Compound	Theory	Remark	Electron barrier from the first layer into the second [eV]
Sr0.5Ca0.5HfO3/AgTaO3 on SrTiO3(001)	an ML model of a dielectric-dependent hybrid+SOC	this method failed a lab check	-2.3
junction between LaAl₀.₂₅Sc₀.₇₅O₃ and Ba₀.₅Ca₀.₅Zr₀.₂₅Hf₀.₇₅O₃, strained to La₀.₅Bi₀.₅ScO₃ (001)	an ML model of a dielectric-dependent hybrid+SOC	this method failed a lab check	-0.9
junction between BaTiO₃ and Ca₀.₅Pb₀.₅Hf₀.₂₅Ge₀.₇₅O₃, strained to BaTiO₃ (001)	an ML model of a dielectric-dependent hybrid+SOC	this method failed a lab check	1.0
AgTaO3/La0.5Y0.5ScO3 on SrTiO3(001)	an ML model of a dielectric-dependent hybrid+SOC	this method failed a lab check	2.5
junction between K₀.₅Ag₀.₅NbO₃ and BaTiO₃, strained to PbSn₀.₇₅Ti₀.₂₅O₃ (001)	an ML model of a dielectric-dependent hybrid+SOC	this method failed a lab check	0.3
junction between SrHf₀.₂₅Sn₀.₇₅O₃ and Sr₀.₅Pb₀.₅SnO₃, strained to CaZr₀.₇₅Ti₀.₂₅O₃ (001)	an ML model of a dielectric-dependent hybrid+SOC	this method failed a lab check	-1.1
junction between Sr₀.₅Pb₀.₅SnO₃ and LaAl₀.₅Y₀.₅O₃, strained to KNb₀.₅Sb₀.₅O₃ (001)	an ML model of a dielectric-dependent hybrid+SOC	this method failed a lab check	2.8
junction between PbTi₀.₂₅Ge₀.₇₅O₃ and PbTiO₃, strained to SrTiO₃ (001)	an ML model of a dielectric-dependent hybrid+SOC	this method failed a lab check	0.0
junction between Ca₀.₅Pb₀.₅ZrO₃ and PbSnO₃, strained to LaScO₃ (001)	an ML model of a dielectric-dependent hybrid+SOC	this method failed a lab check	-1.8
junction between SrSn₀.₂₅Ti₀.₇₅O₃ and SrZrO₃, strained to LaGa₀.₅Sc₀.₅O₃ (001)	an ML model of a dielectric-dependent hybrid+SOC	this method failed a lab check	1.6
junction between Sr₀.₅Ca₀.₅ZrO₃ and SrTiO₃, strained to KTa₀.₅Sb₀.₅O₃ (001)	an ML model of a dielectric-dependent hybrid+SOC	this method failed a lab check	-1.8
junction between KNbO₃ and PbSnO₃, strained to SrHf₀.₂₅Ti₀.₇₅O₃ (001)	an ML model of a dielectric-dependent hybrid+SOC	this method failed a lab check	0.7
junction between PbHfO₃ and LaSc₀.₇₅Lu₀.₂₅O₃, strained to Ba₀.₅Pb₀.₅Hf₀.₅Ti₀.₅O₃ (001)	an ML model of a dielectric-dependent hybrid+SOC	this method failed a lab check	2.3
junction between LaGa₀.₂₅Sc₀.₇₅O₃ and Ba₀.₅Sr₀.₅GeO₃, strained to SrTiO₃ (001)	an ML model of a dielectric-dependent hybrid+SOC	this method failed a lab check	-4.0
β-Al1.5In0.5O3/β-Al1.25In0.5Ga0.25O3 on β-Al0.75Ga1.25O3(010)	an ML model of a dielectric-dependent hybrid+SOC	this method failed a lab check	-0.4
β-Al1.5In0.5O3/β-Al1.25In0.25Ga0.5O3 on β-Al0.5Ga1.5O3(−201)	an ML model of a dielectric-dependent hybrid+SOC	this method failed a lab check	-0.2